| Compound | Method | Remark | Mass per unit volume [g cm⁻³] |
|---|---|---|---|
| a-Bi₀.₅₆Ge₀.₄₄Ox | ML-r2SCAN+rVV10 | a learned potential made the glass | 6.96 |